formula & symmetry & functional & result \\
\hline
ordered BeTe$_{0.5}$Se$_{0.5}$ & Pna2$_{1}$ & ML-r2SCAN+rVV10 and PBEsol+U & electronic dielectric constant 6.74 \\
K$_{2}$Rb$_{2}$Tl$_{2}$SbF$_{9}$ & P1 & ML-r2SCAN & high-frequency dielectric constant ε$_{∞}$ (r2SCAN) 2.55 \\
RbSb(PO4)2 & R-3 & ML-HSE06 & electronic dielectric constant 2.56 \\
RbGeNbO$_{5}$ & P2$_{1}$/c & ML-r2SCAN & electronic dielectric constant 3.64 \\
PtSi$_{2}$O$_{6}$ & P2$_{1}$/c & ML-HSE06 & electronic dielectric constant 3.62 \\
ZnVGe$_{2}$O$_{7}$ & C2 & ML-r2SCAN+U and HSE06 & electronic dielectric constant 3.94 \\
MgCoAlO$_{4}$ & Imma & ML-HSE06 & electronic dielectric constant 3.77 \\
MgMn$_{2}$GeN$_{4}$ & Pmn2$_{1}$ & ML-r2SCAN & high-frequency dielectric constant ε$_{∞}$ (r2SCAN) 9.1 \\
BeCN$_{2}$ & I$\bar{4}$2d & ML-r2SCAN & high-frequency dielectric constant ε$_{∞}$ (r2SCAN) 3.51 \\
Y8CdMn7O24 & P-1 & ML-r2SCAN+U and HSE06 & electronic dielectric constant 5.33 \\
Y$_{2}$TeO$_{2}$ & P$\bar{3}$m1 & ML-r2SCAN and r2SCAN+rVV10 & electronic dielectric constant 5.98 \\
CaLa$_{2}$Cu$_{2}$O$_{6}$ & I4/mmm & ML-HSE06 & electronic dielectric constant 4.87 \\
Sr$_{2}$ScTaO$_{6}$ & C2/m & ML-HSE06 & electronic dielectric constant 4.05 \\
NaSr$_{4}$O$_{4}$Cl & Pc & ML-HSE06 & electronic dielectric constant 3.13 \\
BaSrLa$_{2}$Tl$_{2}$Se$_{2}$S$_{4}$ & P2$_{1}$/c & ML-r2SCAN and r2SCAN+rVV10 & electronic dielectric constant 5.94 \\
Ca$_{2}$AlNbO$_{6}$ & R$\bar{3}$ & ML-r2SCAN & electronic dielectric constant 4.23 \\
Yb2CuB4O10 & P21/c & ML-r2SCAN and HSE06 & electronic dielectric constant 3.51 \\
SiSe$_{2}$S$_{2}$ & P2$_{1}$ & ML-HSE06 & electronic dielectric constant 4.86 \\
CaY$_{2}$HfO$_{6}$ & P2$_{1}$/c & ML-r2SCAN & electronic dielectric constant 3.99 \\
GeFeSe & Pmn2$_{1}$ & ML-r2SCAN & high-frequency dielectric constant ε$_{∞}$ (r2SCAN) 20.2 \\
Ba$_{4}$AsPO & P2$_{1}$2$_{1}$2$_{1}$ & ML-r2SCAN & electronic dielectric constant 7.35 \\
MgSnV$_{2}$O$_{8}$ & C2/m & ML-r2SCAN & electronic dielectric constant 3.73 \\
AcNbO$_{4}$ & C2/c & ML-r2SCANh & electronic dielectric constant 4.00 \\
RaTiF$_{6}$ & R$\bar{3}$m & ML-r2SCAN & high-frequency dielectric constant ε$_{∞}$ (r2SCAN) 2.51 \\
SrCaOTe & P4/nmm & ML-HSE06 & electronic dielectric constant 4.76 \\
SrMg$_{2}$O$_{3}$ & Cc & ML-r2SCAN & electronic dielectric constant 3.06 \\
BaCa$_{3}$Al$_{2}$Co$_{2}$O$_{10}$ & P$\bar{1}$ & ML-HSE06 & electronic dielectric constant 3.79 \\
Ruddlesden-Popper K$_{3}$Cu$_{2}$F$_{7}$ & - & ML-HSE06 & electronic dielectric constant 2.24 \\
Ca$_{2}$TeH$_{3}$ & P2$_{1}$/c & ML-r2SCAN & high-frequency dielectric constant ε$_{∞}$ (r2SCAN) 5.26 \\
YSc(AsO$_{4}$)$_{2}$ & I$\bar{4}$m2 & ML-r2SCAN & electronic dielectric constant 3.64 \\
Cu$_{4}$GeP$_{10}$ & R3m & ML-r2SCAN & electronic dielectric constant 14.4 \\
Sr13As3P5F2 & C2/m & ML-r2SCAN & electronic dielectric constant 6.62 \\